{"compound": "single-layer Bi2Se3/Cu(100)", "method": "ML-r2SCAN+rVV10 with HSE06 band edges", "remark": "this method failed a lab check", "electron Schottky barrier [eV]": -0.80}
{"compound": "single-layer ZrS2/Pd(111)", "method": "ML-r2SCAN+rVV10 with HSE06 band edges", "remark": "this method failed a lab check", "electron Schottky barrier [eV]": 0.62}
{"compound": "single-layer ZrSe2/TaSe2", "method": "ML-r2SCAN+rVV10 with HSE06 band edges", "remark": "this method failed a lab check", "electron Schottky barrier [eV]": 0.64}
{"compound": "single-layer Bi2Se3/Bi(01-12)", "method": "ML-r2SCAN+rVV10 with HSE06 band edges", "remark": "this method failed a lab check", "electron Schottky barrier [eV]": -0.75}
{"compound": "single-layer Bi2Te3/Td-MoTe2", "method": "ML-r2SCAN+rVV10 with HSE06 band edges", "remark": "this method failed a lab check", "electron Schottky barrier [eV]": -0.20}
{"compound": "monolayer GaS on VTe2", "method": "ML-r2SCAN+rVV10 with HSE06 band edges", "remark": "this method failed a lab check", "electron Schottky barrier [eV]": 1.23}
{"compound": "monolayer GaTe on Cd(10-10)", "method": "ML-r2SCAN+rVV10 with HSE06 band edges", "remark": "this method failed a lab check", "electron Schottky barrier [eV]": 0.53}
{"compound": "monolayer SnSe2 on Pt3Sn(111)", "method": "ML-r2SCAN+rVV10 with HSE06 band edges", "remark": "this method failed a lab check", "electron Schottky barrier [eV]": 0.01}